Estimated by a model fitted to DFT

Crystal; Space group; System; Theory; Remark; Result
alpha-Al2O3; -; Li_i defect directly beside substitutional C on the O site; surrogate HSE06; shallow levels aren't counted; energy of the +1/0 transition above the valence band top 3.1 eV
m-HfO2; -; Al on Hf's site next to interstitial Fe; surrogate HSE06; shallow levels aren't counted; ε(+1/0) measured down from the conduction band edge 2.86 eV
diamond (C); -; Mg on C's site next to interstitial Mn; surrogate HSE06; -; charge-conserving binding energy for Mg_C(0) + Mn_i(+2) → Mg_C–Mn_i(+2) 4.09 eV
rhombohedral perovskite LaAlO3; -; N on O's site next to interstitial Cr; surrogate HSE06; shallow levels aren't counted; position of the +2/+1 level above the VBM 2.09 eV
monoclinic ZrO2; P21/c; La on Zr's site next to interstitial Na; estimated HSE06; shallow levels aren't counted; +1/0 charge-state transition energy above the VBM 0.6 eV
cuprite Cu2O; -; Ca on Cu's site next to W on Cu's site; ML-predicted HSE06; -; binding energy (positive if they attract) (Ca_Cu(+1) + W_Cu(-1) → Ca_Cu–W_Cu(0)) 0.75 eV
4H-SiC; P63mc; Nb substituting for C and a single Ge atom replacing C on neighbouring sites; ML-predicted HSE06; shallow levels aren't counted; transition level above valence band (+2/+1) 0.42 eV
wurtzite AlN; -; Ge_int in the +2 charge state; ML-predicted r2SCAN; -; migration barrier 1.09 eV
h-BN; -; Se on the N site next to Sn in place of one B atom; ML-predicted HSE06; -; binding energy (positive if they attract) (Fermi level at mid-gap) 0.43 eV
hafnon, HfSiO4; -; 1NN complex of the Fe-on-Si substitution with one Zn atom in place of a host Si atom; ML-predicted HSE06; shallow levels aren't counted; -1/-2 level, VBM-referenced 2 eV
A-La2O3; -; carbon at an oxygen site next to a chlorine atom at an interstitial site; ML-predicted HSE06; shallow levels aren't counted; +3/+1 ionization level above the VBM 3.02 eV
diamond-cubic Ge; Fd-3m; complex of Te on the Ge site and substitutional Zn on the Ge sublattice; surrogate HSE06; -; stabilization energy of the pair in Te_Ge(+2) + Zn_Ge(-2) → Te_Ge–Zn_Ge(0) 1.45 eV
alpha-quartz SiO2; -; 1NN complex of the Li-on-Si substitution with one Mg atom in place of a host Si atom; ML-predicted HSE06; -; energy released by the reaction Li_Si(-1) + Mg_Si(-2) → Li_Si–Mg_Si(-3) -0.21 eV
zinc-blende CdTe; -; F at a Te site next to a Mg atom occupying a Cd site; surrogate HSE06; shallow levels aren't counted; +1/-1 thermodynamic level below the CBM 0.06 eV
In2O3; Ia-3; Pd interstitial [0], bixbyite; ML-predicted r2SCAN; -; migration enthalpy 0.87 eV
α-quartz GeO2; P3121; complex of I on the O site and Zn substituting for Ge; ML-HSE06; -; complex binding energy for total charge +1 2.91 eV
tetragonal SrTiO3; I4/mcm; aluminum in place of one titanium atom next to substitutional lanthanum on the titanium sublattice; ML-HSE06; -; binding energy (positive if they attract) (Al_Ti(0) + La_Ti(+1) → Al_Ti–La_Ti(+1)) 0.69 eV
wurtzite BeO; P63mc; Cu interstitial and the C-on-O substitution side by side; ML-estimated HSE06; -; binding energy for C_O(0) + Cu_i(+1) → C_O–Cu_i(+1) 2.45 eV
diamond cubic Si; Fd-3m; Au_Si-Pt_Si pair; ML-HSE06; shallow levels aren't counted; -1/-2 transition level relative to the CBM (downward) 0.1 eV
monoclinic Ga2O3; -; Si on Ga's site next to interstitial Ni; estimated HSE06; -; E_B (neutral) 0.02 eV
sinoite (Si2N2O); -; N occupying one O site and Fe substituting for Si on neighbouring sites; surrogate HSE06; -; binding energy when E_F lies at the valence band's top 1.36 eV
wurtzite GaN; -; Ta on Ga's site next to Te on N's site; ML-estimated HSE06; shallow levels aren't counted; ε(+3/+2) referenced to the valence band edge 1.84 eV
β-Si3N4; -; H at an interstitial site directly beside Sc at a site normally held by Si; surrogate HSE06; -; binding energy for E_F pinned at the conduction band's bottom -0.18 eV
zinc-blende ZnS; -; As(Zn) diffusing via V(Zn), q = +1; ML-predicted r2SCAN; -; activation energy for migration 2.13 eV